Task: estimate the ML-r2SCAN+U and HSE06 result for tetragonal MgMoTaO6 (space group P42nm).
Answer: largest shear thickness coupling k2 0.4 %

Task: estimate the ML-r2SCAN+rVV10 and r2SCAN result for monoclinic CaAgAuGeS4 (space group C2).
Answer: largest shear thickness coupling k2 21.6 %

Task: estimate the ML-r2SCAN+U and HSE06 result for triclinic CrV(P2O7)2 (space group P1).
Answer: largest shear thickness coupling k2 1.1 %

Q: What does ML-r2SCAN give for orthorhombic Ba2YAlS5 (space group Cmc21)?
A: The largest shear thickness coupling k2 is 0.8 %.

Q: What does ML-r2SCAN+rVV10 and r2SCAN give for orthorhombic Bi3AlSe6 (space group Cmc21)?
A: The largest shear thickness coupling k2 is 8.4 %.

Task: estimate the ML-r2SCAN+rVV10 and r2SCAN result for Cu3PSe2S2 (space group C2).
Answer: largest shear thickness coupling k2 0.3 %

Task: estimate the ML-r2SCAN+rVV10 and r2SCAN result for monoclinic GaAl2Sb3 (space group Cc).
Answer: largest shear thickness coupling k2 0.3 %

Q: What does ML-r2SCAN+rVV10 and r2SCAN give for monoclinic Na3HfIn3Ge2Se12 (space group P21)?
A: The largest shear thickness coupling k2 is 2.6 %.

Q: What does ML-r2SCAN give for tetragonal Fe2Hf2O7 (space group P43212)?
A: The largest shear thickness coupling k2 is 0.0 %.

Task: estimate the ML-r2SCAN result for tetragonal SrSn2P2 (space group P42mc).
Answer: largest shear thickness coupling k2 0.4 %

Q: What does ML-r2SCAN and HSE06 give for orthorhombic Al(SeH)Se (space group Pca21)?
A: The largest shear thickness coupling k2 is 1.4 %.

Task: estimate the ML-r2SCAN result for YInS3 (space group P63cm).
Answer: largest shear thickness coupling k2 0.1 %

Task: estimate the ML-r2SCAN result for CuAlSnSe4 (space group I-4).
Answer: largest shear thickness coupling k2 0.9 %

Task: estimate the ML-r2SCAN+U and HSE06 result for monoclinic Mn2V5CdO15 (space group C2).
Answer: largest shear thickness coupling k2 1.1 %

Q: What does ML-r2SCAN give for orthorhombic Sr2Zr2As2O11 (space group Fmm2)?
A: The largest shear thickness coupling k2 is 5.2 %.

Q: What does ML-r2SCAN+rVV10 and r2SCAN give for triclinic ZnIn2Te3S (space group P1)?
A: The largest shear thickness coupling k2 is 1.6 %.

Q: What does ML-r2SCAN give for orthorhombic Sr5HgAl2O8F2 (space group Fmm2)?
A: The largest shear thickness coupling k2 is 1.4 %.

Task: estimate the ML-r2SCAN result for orthorhombic barium pentafluoroaluminate (space group Pna21).
Answer: largest shear thickness coupling k2 4.8 %

Q: What does ML-r2SCAN give for rhombohedral AuSiPuS (space group R3m)?
A: The largest shear thickness coupling k2 is 1.1 %.

Q: What does ML-r2SCAN+rVV10 and r2SCAN give for Bi4S3Se3 (space group R3m)?
A: The largest shear thickness coupling k2 is 0.6 %.

Q: What does ML-r2SCAN give for monoclinic Cu2CdSiSe2Te2 (space group C2)?
A: The largest shear thickness coupling k2 is 0.3 %.

Q: What does ML-r2SCAN and HSE06 give for orthorhombic Cu2IrF8 (space group I222)?
A: The largest shear thickness coupling k2 is 0.5 %.

Task: estimate the ML-r2SCAN+rVV10 and r2SCAN result for cubic Y3Ag3Sb4 (space group I-43d).
Answer: largest shear thickness coupling k2 5.4 %

Task: estimate the ML-r2SCAN result for orthorhombic Ba2Y3Ge2O8F5 (space group Pba2).
Answer: largest shear thickness coupling k2 3.2 %

Q: What does ML-r2SCAN give for orthorhombic SrCdS2 (space group Pna21)?
A: The largest shear thickness coupling k2 is 25.3 %.

Task: estimate the ML-r2SCAN result for rhombohedral ZnSc2SnO6 (space group R3).
Answer: largest shear thickness coupling k2 1.8 %

Q: What does ML-r2SCAN+rVV10 and r2SCAN give for trigonal Mg3Ge2O5(OH)4 (space group P31m)?
A: The largest shear thickness coupling k2 is 4.7 %.

Q: What does ML-r2SCAN+rVV10 and r2SCAN give for tetragonal K2MgSiSe4 (space group I-42m)?
A: The largest shear thickness coupling k2 is 1.7 %.

Task: estimate the ML-r2SCAN result for ScTaGe2O8 (space group I-4m2).
Answer: largest shear thickness coupling k2 2.1 %

Q: What does ML-PBEsol+U give for tetragonal RaYPdFeO5 (space group P4mm)?
A: The largest shear thickness coupling k2 is 4.8 %.

Task: estimate the ML-r2SCAN result for orthorhombic WCrO6 (space group Amm2).
Answer: largest shear thickness coupling k2 2.2 %

Task: estimate the ML-r2SCAN result for tetragonal Cs2BaP4O12 (space group I-4).
Answer: largest shear thickness coupling k2 1.8 %